Estimated by a model fitted to DFT

| compound | method | remark | work of separation [J/m²] |
|---|---|---|---|
| P-3m1 Ta2C(01-11) on Pmmn CrSBr(001) | estimated r2SCAN+rVV10 | this method failed a lab check: work of separation | 0.54 |
| P6/mmm ScB2(10-11) on Pbcn W2C(101) | estimated r2SCAN+rVV10 | - | 4.04 |
| Pm-3m Sc3InN(110) on P4/nmm AgLaOS(001) | estimated r2SCAN+rVV10 | this method failed a lab check: work of separation | 2.7 |
| NbO(110) on top of Ti(101̄0) | estimated r2SCAN+rVV10 | - | 3.45 |
| Fe₃C(010) on top of CaAg(010) | estimated r2SCAN+rVV10 | - | 2.14 |
| MnSb(101̄0) on top of Nb₂Se(100) | estimated r2SCAN+rVV10 | - | 1.44 |
| ScNi₂(111) on top of NbIr(110) | estimated r2SCAN+rVV10 | - | 4.65 |
| PrHg(110) on top of Rb₂Se₃(010) | estimated r2SCAN+rVV10 | this method failed a lab check: work of separation | 1.32 |
| film of Ba(110) on Si₃N₄(0001) (β-silicon nitride structure) | estimated r2SCAN+rVV10 | this method failed its lab check | 2.11 |
| GaAs(110) on top of PbI₂(0001) | estimated r2SCAN+rVV10 | - | 0.19 |
| SrHfO₃(010) on top of K₂MgH₄(001) | estimated r2SCAN+rVV10 | - | 1.55 |
| film of TiN(001) on LiYF₄(101) (scheelite structure) | estimated r2SCAN+rVV10 | this method failed a lab check: a work of adhesion's change between two substrates | 0.58 |
| Pd(100) on top of Ra(100) | estimated r2SCAN+rVV10 | - | 2.54 |
| body-centered cubic W(110) on top of ErSb(100) | estimated r2SCAN+rVV10 | - | 2.61 |
| LaCd(100) on top of CuAl(001) | estimated r2SCAN+rVV10 | - | 2.78 |
| MgAu(110) on top of rhombohedral Al₂O₃(011̄2) | estimated r2SCAN+rVV10 | this method failed a lab check: work of separation | 1.52 |
| AlP(111)A on top of SnSb₂Te₄(0001) | estimated r2SCAN+rVV10 | - | 0.6 |
| NdTe(100) on top of trigonal SiO₂(011̄1) | estimated r2SCAN+rVV10 | this method failed a lab check: work of separation | 1.47 |
| P63/mcm Hf5Al3N(10-10) on Cc Cu2SiSe3(010) | estimated r2SCAN+rVV10 | this method failed a lab check: work of separation | 2.12 |
| TaNi₂(112) on top of PmPo(100) | estimated r2SCAN+rVV10 | - | 2.55 |
| Au(100) on top of RuSi(100) | estimated r2SCAN+rVV10 | this method failed a lab check: work of separation | 2.71 |
| Pm-3m LaMg(110) on F-43m ZnSe(110) | estimated r2SCAN+rVV10 | this method failed a lab check: work of separation | 1.71 |
| Ir₂Si(001) on top of NbRu(101) | estimated r2SCAN+rVV10 | - | 4.68 |
| Zr(0001) on top of Sb₂Te(0001) | estimated r2SCAN+rVV10 | - | 1.95 |